Surrogate-model predictions

According to ML-estimated r2SCAN+rVV10, the P63/mmc InSe(0001)/Fmmm Cs2P3(001) interface has an interfacial work of separation of 0.2 J/m². At the ML-estimated r2SCAN+rVV10 level, the Pbcn Mo2C(010)/P-31c Ti6O(10-10) interface shows an interfacial work of separation of 6.3 J/m². According to ML-estimated r2SCAN+rVV10, the Pm-3m ScRh3(110)/P-43m Cu3TaSe4(110) interface (remark: this method failed a lab check: work of separation) has an interfacial work of separation of 2.2 J/m². According to ML-estimated r2SCAN+rVV10, Cr(110) on NaF(110) (rock salt structure) (remark: this method failed a lab check: a work of adhesion's change between two substrates) has an interfacial work of separation of 0.8 J/m². According to ML-estimated r2SCAN+rVV10, the C2/m TaTe2(20-1)/Fm-3m CeO2(111) interface (remark: this method failed a lab check: work of separation) has an interfacial work of separation of 0.4 J/m². At the ML-estimated r2SCAN+rVV10 level, the Fd-3m Bi2Ru2O7(111)/Im-3m K(111) interface shows an interfacial work of separation of 1.7 J/m². According to ML-estimated r2SCAN+rVV10, R-3m HgIn(01-12) on Im-3m Li(100) has an interfacial work of separation of 1.7 J/m². According to ML-estimated r2SCAN+rVV10, the I4/mcm Zr2Ni(110)/R-3m TlBiTe2(0001) interface (remark: this method failed a lab check: work of separation) has an interfacial work of separation of 2.1 J/m².